Neural-network predictions (not simulated directly).

crystal	space group	functional	ε_2^inter(1.5 eV)
Ga15Sb3Mo2PdO18	P3m1, No. 156	ML-r²SCAN	2.30
SrZn2Au4	I4/mmm, No. 139	ML-r²SCAN	28.3
Ca2RhZn	Amm2, No. 38	ML-r²SCAN	19.0
LuCu6O8Br	Fm-3m, No. 225	ML-r²SCAN	5.40
Cu2Au3Zn2	Immm, No. 71	ML-r²SCAN	12.5
Sc3Co3GeOs5	Cmmm, No. 65	ML-r²SCAN	33.0
Au4TaPd5	P4/mmm	ML-r²SCAN	26.4
LaZrSc3Ga6Ni2	P-3m1, No. 164	ML-r²SCAN	26.5
LaMnPd6	Fm-3m, No. 225	ML-r²SCAN	18.3
RhTlMg3	C2/m	ML-r²SCAN	21.3
HfCo2B2	I4/mmm, No. 139	ML-r²SCAN	22.4
Hf2MnFeCo4B2	P4/mmm, No. 123	ML-r²SCAN	23.0
Ca2Rh3GaGe4	P-4m2, No. 115	ML-r²SCAN	17.0
ErPt5Al2	I4/mmm, No. 139	ML-r²SCAN	22.0
SMg4Ga2	P42/mnm, No. 136	ML-r²SCAN	27.6
Rb2LiTlSb2	Ibam, No. 72	ML-r²SCAN+rVV10	6.8
CeZrTiC3	P-3m1	ML-r²SCAN	19.4
Y11Ag4In9	P63/mmc	ML-r²SCAN	25.5
Sr24La8Ag4Pd	P4/mmm, No. 123	ML-r²SCAN	17.4
Ba2Al11Ge4Pt3	P4/nmm, No. 129	ML-r²SCAN	15.3
Sc9VIn6Ga3	R-3, No. 148	ML-r²SCAN	26.0
ScIrNi6	Pmm2, No. 25	ML-r²SCAN	36.3
ZrScZn2	R-3m, No. 166	ML-r²SCAN	24.2
Sc3Zn6In3Cu4Au8	R3m	ML-r²SCAN	23.4
ScPd2Al2	P4/mbm, No. 127	ML-r²SCAN	21.8
Sr8PdAu2	C2/m, No. 12	ML-r²SCAN	14.3
La2Si4ZnSb3	P-4m2, No. 115	ML-r²SCAN	26.9
MgAl6Zn6Ag2	P63mc, No. 186	ML-r²SCAN	51.0
Ca4Zn2Ga	R-3m, No. 166	ML-r²SCAN	16.4
ordered Al0.8Ga0.2	R-3m, No. 166	ML-r²SCAN	35.5
Y2Pt3IrSi4	P-4m2	ML-r²SCAN	18.2
Ca2RhPt2	Immm, No. 71	ML-r²SCAN	17.3